crystal, functional, remark, result
"amorphous Si–Ti–O–N (31 at.% Si, 3.8 at.% Ti, 56 at.% O and 9.1 at.% N)", ML-r²SCAN, a learned potential made the glass, energy of formation -2.62 eV per atom
"amorphous Si–Y–Ti–O–N (24 at.% Si, 8.1 at.% Y, 3.2 at.% Ti, 60.8 at.% O and 3.9 at.% N)", an ML model of a learned potential, -, density ρ 3.04 g/cm3